| Compound | Functional | Remark | Electron barrier [eV] |
|---|---|---|---|
| single-layer BiOCl/1T-TaSe₂ interface | ML-r2SCAN+rVV10 with HSE06 band edges | this method failed a lab check | 0.4 |
| single-layer ZrSe₂/Ni(111) interface | ML-r2SCAN+rVV10 with HSE06 band edges | this method failed a lab check | 0.3 |